Approximate values from a learned model

With ML-r²SCAN+rVV10 with HSE06 band edges, we obtain for BeAl2O4(100) covered by Ni(111) a φ_Bn of 5.2 eV.